the interface between Rh (111) and SnO (001) (litharge structure) was studied in ML-r2SCAN+rVV10 (remark: this method failed a lab check), where its separation work equals 2.3 J m⁻².

amorphous Si61Al29Mg10 oxide was studied in ML-r²SCAN (remark: a learned potential made the glass), where its energy of formation (E_form) equals -3.0 eV atom⁻¹.

A Mn-on-Sb substitution (MnSb) in Nb1 Ru1 Sb1 (F-43m) was studied in ML-r2SCAN with HSE06 band edges (remark: further charges may be stable), where its (+1/0) defect level above the top of the valence band equals 0.3 eV.

Within ML-r2SCAN+rVV10 with HSE06 band edges, AgGaTe2 (110) (I-42d) covered by TiAlN2 (001) (P4/mmm) [rock salt (100)] (remark: this method failed a lab check) is found to have a ΦBn of 0.5 eV.

Pb2OSe (Pmmn) was studied in ML-r²SCAN, where its ion-clamped dielectric constant (r²SCAN) equals 10.

Within ML-r²SCAN, the (1-11) surface plane of ordered CdIn0.5Ga0.5NO (P1) is found to have an IP of 5.3 eV.

CaGeN2 (110) (I-42d) on a SnSe (100) (Pnma) substrate was studied in ML-r2SCAN+rVV10 with HSE06 band edges, where its valence-band edge of CaGeN2 above that of SnSe equals -1.1 eV.

Within ML-r²SCAN, the (101) surface plane of Ba8 Bi6 La9 Te15 (Fddd) is found to have an E_vac − EF of 3.4 eV.

amorphous 40.8K2O-59.2SiO2 (mol%) was studied in ML-r2SCAN with HSE06's shift (remark: a learned potential made the glass; this method failed a lab check), where its estimated Tauc-plot optical bandgap equals 5.1 eV.

A neutral Ge-site vacancy (VGe) in Ba1 Ge2 S5 (Pccn) (Ge-rich limit) was studied in ML-r2SCAN+rVV10, where its E_f equals 2.5 eV.

Bi on Ge's site in Ge8Te7S (R3m) was studied in ML-r2SCAN+rVV10 with HSE06 band edges (remark: further charges may be stable), where its (+1/0) defect level above the top of the valence band equals 0.6 eV.

Cd4 Er2 Pb1 S10 Zn2 (Cmmm) was studied in ML-r2SCAN and r2SCAN+rVV10, where its static dielectric constant equals 23.

Within ML-r2SCAN+rVV10, Ti3Al (10-10) (P63/mmc) on top of InSe (0001) (R3m) (remark: this method failed a lab check) is found to have an ideal work of separation (W_sep) of 2.0 J m⁻².

Be7 Hf1 Mg1 O11 Zn1 (P-3) was studied in ML-r²SCAN, where its high-frequency relative permittivity equals 3.4.

Bi2 Fe7 Ni1 P4 Zr3 (P3m1) was studied in ML-r²SCAN, where its plasma energy equals 1.5 eV.

Ag5 Cu1 Rb12 S19 Si1 Ta5 Te5 (P1) was studied in ML-r2SCAN+rVV10, where its bulk elastic modulus equals 17 GPa.